Rough figures, taken from calculations and perturbed at random

wurtzite GaN (space group P63mc), O on the N sublattice paired with Ge at a site normally held by Ga at nearest-neighbour distance
functional: approximate HSE06
reaction energy gain for Ge_Ga(+1) + O_N(+1) + 2 e⁻ → Ge_Ga–O_N(0): 0.44 eV

wurtzite AlN, C_N-Mg_Al pair
functional: approximate HSE06
binding energy associated with C_N(-1) + Mg_Al(-1) → C_N–Mg_Al(-2): -0.85 eV